# Properties predicted by machine learning for known or invented materials

BaMgSnAs2 (Cmc21), at 300 K; ML-r²SCAN; κ_lat without phonon-isotope scattering: 1.71 W/mK
Cu₃TaSeS₃ (R3m); ML-r²SCAN; r2SCAN-BTE orientationally averaged lattice thermal conductivity at 300 K in the isotopically pure limit: 4.9 W/mK